Source of all values: a machine-learned model estimating the named method's output, not calculations or measurements. Some random noise has been added.

Here the segregation energy per atom (most stable interface position minus a position inside the semiconductor) for one H atom in an interstitial position at the Zn/SiGe (001) interface (remark: an idealized interface) is given by estimated DFT (r2SCAN) as about -0.6 eV.
Density functional theory with estimated DFT (r2SCAN) puts the interface segregation energy for an interstitial Ta atom placed at the ScIr (relaxed from COD 1537629)-on-Si (110) interface (remark: an idealized interface) at -1.5 eV.
What does estimated DFT (r2SCAN) give for the dopant segregation energy (positive if the dopant prefers the semiconductor interior to every interface site) of an extra N atom between lattice sites at the plane of contact between NiGe and Si (111) (remark: an idealized interface)? -1.6 eV.
According to estimated DFT (r2SCAN), the interfacial dopant segregation energy for C at a site normally held by Si at the interface of Hf2Pd on Si (001) (remark: an idealized interface) equals -1.5 eV.
Entry for interstitial Cl attached to a vacancy with one Al on neighbouring lattice sites in diamond cubic Si (Fd-3m): estimated hybrid DFT (HSE06) incremental binding energy (separate cluster and interstitial minus the combined complex, all neutral) = 3.89 eV.
With the estimated DFT (r2SCAN) functional, the best-site segregation energy (interface minus semiconductor interior) for a single Al interstitial placed at the Pt5Ga3-on-Si (001) interface (remark: an idealized interface) works out to -2.29 eV.
The estimated r2SCAN+rVV10 functional places the relaxed separation work for the Ni (111)-on-Y2SiO5 (-111) interface carrying a sheet density of 6.6e14 H atoms per cm² (remark: this method failed a lab check: a work of adhesion's change between two substrates) at about 1.2 J/m².
Estimated DFT (r2SCAN) bulk-to-interface transfer energy (dopant energy at the best interface site minus that in the semiconductor) for PtIn2 (relaxed from COD 9009697) on Si (111) with interstitial Mo at the interface (remark: an idealized interface): about -1.6 eV.
Property: work of adhesion (energy per area to part the interface into relaxed surfaces, leaving the impurity where the energy is lower); system: Cu (001) on α-cristobalite-type SiO2 (101) with an amount of Si equivalent to 1/2 ML where the two meet (remark: this method failed a lab check: a work of adhesion's change between two substrates); estimated r2SCAN+rVV10 value: about 0.35 J/m².
The estimated hybrid DFT (HSE06) result for the binding energy (positive if they attract) (between neutral defects) of a nearest-neighbor Ga_Sn–Li_Sn pair in rutile SnO2 is about -0.43 eV.
Turning to Vac_{O}-W_{Zn} in monoclinic GaInO4Zn (P2/m, atomically ordered alloy), the estimated hybrid DFT (HSE06) binding energy (positive if they attract) (between neutral defects) amounts to -0.3 eV.
For the interface segregation energy (lowest-energy interface site minus semiconductor bulk site) for the Fe interstitial at the buried interface of Ca5Ge3-covered Ge (001) (remark: an idealized interface), the estimated DFT (r2SCAN) value is -1.4 eV.
The value we adopt for the estimated DFT (r2SCAN) interfacial segregation energy of a substitutional Bi atom where V3Ge meets Si (110) (remark: an idealized interface) is about -1.2 eV.
